{"compound": "YPd2Si", "space_group": "Pnma", "system": "(101) surface", "method": "ML-r2SCAN meta-GGA", "work function Φ [eV]": 3.05}